Crystal & Symmetry & Theory & Remark & Highest zone-center phonon [cm-1] \\
\hline
HgZn$_{4}$CaO$_{6}$ & #7 & ML-r²SCAN & without LO-TO splitting & 572 \\
trigonal cadmium hexacyanoosmate(II) & P$\bar{3}$1m, no. 162 & ML-r²SCAN & without LO-TO splitting & 2164 \\
BaRbSbO$_{4}$ & #62 & ML-r²SCAN & without LO-TO splitting & 770 \\
Sn3GeSe2O2 & R3 & ML-r²SCANh & without LO-TO splitting & 514 \\
CuGa3Te5 & P213 & ML-r²SCAN+rVV10 & without LO-TO splitting & 230 \\
CaSiTa$_{2}$O$_{8}$ & #15 & ML-r²SCAN & without LO-TO splitting & 986 \\
CuZnMn$_{2}$O$_{6}$ & #146 & ML-r²SCAN+U & without LO-TO splitting & 654 \\
Mn$_{2}$P$_{5}$O$_{16}$ & #108 & ML-r²SCAN+U+rVV10 & without LO-TO splitting & 1323 \\